Surrogate-model predictions

formula; theory; work of separation per unit area [J/m^2]
Ge (110) (Fd-3m) on CuInS2 (101) (I-42d); ML-r²SCAN+rVV10; 1.25